Properties predicted by machine learning for real and hypothetical materials (not first-principles results):

| Compound | Functional | Remark | Formation energy [eV/atom] |
|---|---|---|---|
| B2O3-Y2O3 glass (molar ratio 93:7) | ML-r²SCAN+rVV10 | a learned potential made the glass | -2.67 |